Formula & Theory & Remark & Estimated Tauc gap [eV] \\
\hline
a-Si–Al–B–O–N (19.5 at.% Si, 9.2 at.% Al, 8.1 at.% B, 60.1 at.% O and 3.2 at.% N) & ML-r2SCAN with HSE06's shift & a learned potential made the glass; this method failed a lab check & 6.64 \\
a-AgTeSe (atomic ratio Ag:Te:Se = 7:3:90) & ML-r2SCAN with HSE06's shift & a learned potential made the glass; this method failed a lab check & 1.02 \\
a-Al–Si–O–N (25.7 at.% Al, 17.1 at.% Si, 26.3 at.% O and 30.9 at.% N) & ML-r2SCAN with HSE06's shift & a learned potential made the glass; this method failed a lab check & 4.78 \\
a-SbTeSe (atomic ratio Sb:Te:Se = 11:42:47) & ML-r2SCAN with HSE06's shift & a learned potential made the glass; this method failed a lab check & 0.71 \\
a-Sr–Hf–Al–O–N (19.3 at.% Sr, 14.3 at.% Hf, 12.4 at.% Al, 29.2 at.% O and 24.8 at.% N) & ML-r2SCAN with HSE06's shift & a learned potential made the glass; this method failed a lab check & 3.38 \\
a-GaGeSbS (atomic ratio Ga:Ge:Sb:S = 26:16:44:14) & ML-r2SCAN with HSE06's shift & a learned potential made the glass; this method failed a lab check & 0.31 \\
amorphous Sn55Ga19Hf17Si9 oxide & ML-r2SCAN with HSE06's shift & a learned potential made the glass; this method failed a lab check & 3.07 \\
a-SbTeSeS (atomic ratio Sb:Te:Se:S = 50:21:10:19) & ML-r2SCAN with HSE06's shift & a learned potential made the glass; this method failed a lab check & 0.70 \\
a-Te–La–Si–Al–O–N (27.1 at.% Te, 6.4 at.% La, 4 at.% Si, 2.4 at.% Al, 30.1 at.% O and 30.1 at.% N) & ML-r2SCAN with HSE06's shift & a learned potential made the glass; this method failed a lab check & 2.74 \\
a-Y–Al–O–N (39.1 at.% Y, 3.9 at.% Al, 42.2 at.% O and 14.8 at.% N) & ML-r2SCAN with HSE06's shift & a learned potential made the glass; this method failed a lab check & 3.41 \\
a-Ga–Ge–W–O (25 at.% Ga, 5.4 at.% Ge, 5.4 at.% W and 64.3 at.% O) & ML-r2SCAN with HSE06's shift & a learned potential made the glass; this method failed a lab check & 4.21 \\
a-Si–B–O–N (36.6 at.% Si, 1.5 at.% B, 34.7 at.% O and 27.2 at.% N) & ML-r2SCAN with HSE06's shift & a learned potential made the glass; this method failed a lab check & 5.17 \\
a-Ta–Ti–Si–O (22.5 at.% Ta, 5 at.% Ti, 2.1 at.% Si and 70.4 at.% O) & ML-r2SCAN with HSE06's shift & a learned potential made the glass; this method failed a lab check & 4.49 \\
TiCaBa metallic glass (atomic ratio Ti:Ca:Ba = 91:5:4) & ML-r2SCAN with HSE06's shift & a learned potential made the glass; this method failed a lab check & 2.62 \\
a-B–Al–Zn–O (24.4 at.% B, 10.3 at.% Al, 6.6 at.% Zn and 58.7 at.% O) & ML-r2SCAN with HSE06's shift & a learned potential made the glass; this method failed a lab check & 5.77 \\
a-Hf–Mg–O (27.5 at.% Hf, 8.7 at.% Mg and 63.8 at.% O) & ML-r2SCAN with HSE06's shift & a learned potential made the glass; this method failed a lab check & 5.56 \\